* CoSb4SnV10 (I422): ML-r²SCAN Drude plasma frequency 1.47 eV
* Al14Ni15RhZn14 (P4/mmm): ML-r²SCAN Drude plasma frequency 5.34 eV
* AgMg3Sr2 (R-3m): ML-r²SCAN Drude plasma frequency 4.52 eV
* GeSSe (R3m): ML-r²SCAN+rVV10 Drude plasma frequency 1.61 eV